Machine-learning estimates:

| crystal | space group | theory | hydrostatic bulk modulus [GPa] |
|---|---|---|---|
| Ca₂TaO₅ | Pnma | ML-r²SCAN | 111 |
| Ni₃Ga₂S₂ | R3̄m | ML-r²SCAN | 91 |
| ScAgMg₂S₄ | P1 | ML-r²SCAN | 55 |
| Fe₆Sn₇ | P6/mmm | ML-r²SCAN | 89 |